Approximate values: calculated results with some random noise added.

We report the approximate HSE06 ε(+/0) − E_v for the Hf(Al)–N(O) complex in θ-Al2O3 as 1.51 eV.
Note that the approximate HSE06 pair binding energy (isolated defects minus complex) for E_F at midgap for In on Ga's site next to a vacancy of O in beta-Ga2O3 (C2/m) is about -0.16 eV.
The predicted lowest energy found at a separation of 3.85 Å relative to the nearest-neighbor pair (charge state +2) for the Hf(Al)–Hf(Al) complex in alpha-Al2O3, using approximate r2SCAN, is about -0.04 eV.
With the approximate r²SCAN+rVV10 functional, the interface separation energy for Pb(001) on top of N-terminated Ti3AlN(001) works out to 1.67 J/m^2.
The approximate HSE06 value of the metastable ε(-/2-) − E_v for the La(Hf)–Si(Hf) complex in monoclinic HfO2 is about 5.12 eV.
Note on vacancy-assisted diffusion of substitutional vanadium on molybdenum sites in Mo (Im-3m, No. 229, bcc): binding energy of the solute-vacancy pair (positive when bound) with approximate r2SCAN is about 0.0 eV.
In the case of an amorphous Ti0.62(Si,Ge)0.38 contact on Si0.5Ge0.5 (sample 1) with As next to 3 Ti, 3 Ge and 1 Si atoms at void site 3 of the film, the change in electron Schottky barrier height from approximate r²SCAN (VASP, relaxed) is 0.18 eV.
For the diffusional activation energy for Pt migration by the vacancy mechanism in Ti (P63/mmc, hcp, on Ti's site, paired with a vacancy of Ti), the approximate r2SCAN value is 3.35 eV.
In this work, the E(Si site, 2nd atomic layer of Si) − E(main interface site) for Be_Ge or Be_Si at the Ge/Si(111) interface (1.95×10¹⁴ per cm²) at the approximate r2SCAN level is 0.87 eV.
Based on approximate HSE06 + SOC, the CBO (Al0.1875Ga0.8125P − In0.125Al0.875P) for the interface of InAlP (In content 12.5%) with AlGaP (Al content 18.75%) on GaP(001) is estimated at about 0.43 eV.
The approximate HSE06 value of the solute energy difference (germanium interior minus silicon interior) for interstitial H at the Ge/Si(110) interface (1.59×10¹⁴ per cm²) is -0.12 eV.
Entry for the Hf(Zr)–La(Zr) complex in monoclinic O2Zr (P21/c, No. 14): approximate HSE06 pair binding energy (isolated defects minus complex) for neutral defects = 0.22 eV.
For I41md NbAs(103) on I-42d ZnCN2(110) (remark: this method failed a lab check: a barrier's change between two metals on one substrate), the approximate r²SCAN+rVV10 with HSE06 band edges Schottky barrier Φ_p is about 1.79 eV.
The approximate HSE06 result for the pair binding energy (isolated defects minus complex) for neutral defects of Ti on Ga's site next to Zr on Ga's site in β-Ga2O3 (C2/m) is about 0.1 eV.
Within the approximate r²SCAN (Ansatz, on VASP's structure, k points: 4) approximation, the change in electron Schottky barrier height for B for Si in plane 1 (site 1, with 3 Co and 2 Si as neighbours) at a contact of amorphous Co0.50Si0.50 on Si, sample 1 takes the value about -0.1 eV.
